Estimated by a model fitted to DFT

c-Si, nearest-neighbor pair of a nickel atom at an interstitial site and a Mn_i interstitial by surrogate HSE06 → reaction energy gain for Mn_i(+2) + Ni_i(0) → Mn_i–Ni_i(+2) 0.22 eV
SiC (F-43m), N_Si–V_Si complex in the -1 charge state, 3C by ML-HSE06 → long-range migration barrier 6.57 eV
α-quartz GeO2 (P3121), complex of Lu at a site normally held by Ge and a single I atom replacing O at nearest-neighbour separation by surrogate HSE06 (remark: shallow levels aren't counted) → ε(+1/0) above the valence band maximum 1.92 eV
β-Ga2O3, Ti atom occupying a Ga site paired with an extra, interstitial Ga atom by ML-predicted HSE06 → binding energy associated with Ti_Ga(0) + Ga_i(+1) → Ti_Ga–Ga_i(+1) 0.29 eV
Y3Al5O12 (Ia-3d), Zr migration by the interstitial mechanism, garnet, charge +4 by ML-estimated r2SCAN → migration barrier 1.63 eV
cuprite Cu2O, O on Cu's site next to Ti on Cu's site by ML-predicted HSE06 → binding energy (positive if they attract) (O_Cu(-1) + Ti_Cu(+1) → O_Cu–Ti_Cu(0)) 1.22 eV
monoclinic HfO2 (P21/c), complex of a single B atom replacing Hf and Ba occupying one Hf site at nearest-neighbour separation by ML-estimated HSE06 → defect-pair binding energy for B_Hf(0) + Ba_Hf(0) → B_Hf–Ba_Hf(0) 2.32 eV
wurtzite ZnO (P63mc), one Hf atom in place of a host Zn atom as a nearest neighbour of the C-on-Zn substitution by ML-HSE06 → binding energy associated with C_Zn(0) + Hf_Zn(+2) → C_Zn–Hf_Zn(+2) 0.81 eV
zinc-blende CdTe, nearest-neighbor pair of interstitial lithium and a Ta_Cd substitution by ML-HSE06 → reaction energy gain for Ta_Cd(+1) + Li_i(+1) → Ta_Cd–Li_i(+2) -0.3 eV
hexagonal La2O3, N_O-Na_La pair by ML-estimated HSE06 → binding energy for N_O(+3) + Na_La(-2) → N_O–Na_La(+1) 1.65 eV
2H-AlN, Y_Al substitutional defect immediately neighbouring substitutional Na on the Al site by ML-estimated HSE06 → binding energy for all-neutral constituents 0.21 eV
θ-Al2O3, H at an interstitial site in the first coordination shell of Ba occupying one Al site by estimated HSE06 → binding energy for Ba_Al(-1) + H_i(-1) → Ba_Al–H_i(-2) -0.2 eV
α-quartz SiO2, nearest-neighbour pair of Sr on the Si sublattice and Zr on the Si sublattice by ML-estimated HSE06 → binding energy (positive if they attract) (Sr_Si(+1) + Zr_Si(0) → Sr_Si–Zr_Si(+1)) 0.79 eV
rutile (TiO2), first-neighbour pair formed by Sr on the Ti sublattice and Ca substituting for Ti by ML-predicted HSE06 → binding energy (positive if they attract) (Fermi level at the host's own trapped hole's level) 0.88 eV
m-ZrO2, In_Zr-Mn_Zr complex by ML-HSE06 (remark: shallow levels aren't counted) → thermodynamic charge transition level (-2/-3) from the valence band 3.1 eV
zinc-blende InP, Cu_i defect with the F-on-P substitution as its nearest neighbour by surrogate HSE06 → binding energy of the 0 complex 0.62 eV